Estimates from a network trained on simulations for real and hypothetical materials (not simulated directly):

When C20H14Se2 [#15] is calculated with ML-r2SCAN+rVV10, the splitting of the top two valence bands is 0.00 eV.

We ran ML-r2SCAN on BaCl8K2 [#221] and found that its splitting of the top two valence bands is 0.00 eV.

When C12H13Cl3N4O [#2] is calculated with ML-r2SCAN+rVV10, the splitting of the top two valence bands is 0.04 eV.

When BeCd3Li6Tb2Te10 [#148] is calculated with ML-r2SCAN, the splitting of the top two valence bands is 0.01 eV.

When FeO9Tb3W [#173] is calculated with ML-r2SCAN, the splitting of the top two valence bands is 0.00 eV.

We ran ML-r2SCAN on CdMg3Sb8 [#144] and found that its splitting of the top two valence bands is 0.03 eV.

When Rb4Ag2AsSb [Amm2] is calculated with ML-r2SCAN+rVV10, the splitting of the top two valence bands is 0.27 eV.

We ran ML-r2SCAN+rVV10 on H2Rb4Se [#141] and found that its splitting of the top two valence bands is 0.00 eV.

When Na2PdF4 [R-3] is calculated with ML-r2SCAN, the splitting of the top two valence bands is 0.00 eV.

When H12InLiN4 [#29] is calculated with ML-r2SCAN+rVV10, the splitting of the top two valence bands is 0.00 eV.

We ran ML-r2SCAN+rVV10 on Ti11H28C11I4O2 [#4] and found that its splitting of the top two valence bands is 0.01 eV.

When Cs2Te3Ti [#12] is calculated with ML-r2SCAN+rVV10, the splitting of the top two valence bands is 0.02 eV.

We ran ML-r2SCAN+rVV10 on RbKIn2Cl8 [I-4] and found that its splitting of the top two valence bands is 0.00 eV.

When C5H15Ga10IO2 [P-1] is calculated with ML-r2SCAN+rVV10, the splitting of the top two valence bands is 0.01 eV.

When AsCa6Sb3 [#221] is calculated with ML-r2SCAN+rVV10, the splitting of the top two valence bands is 0.00 eV.

We ran ML-r2SCAN on SiSr2 [#62] and found that its splitting of the top two valence bands is 0.01 eV.